Surrogate-model predictions

compound	space group	case	functional	migration barrier [eV]
SiC	P63mc	Zr migration by the vacancy mechanism, 4H, on Si's site, paired with a vacancy of Si, charge +1	ML-DFT-HSE06	5.5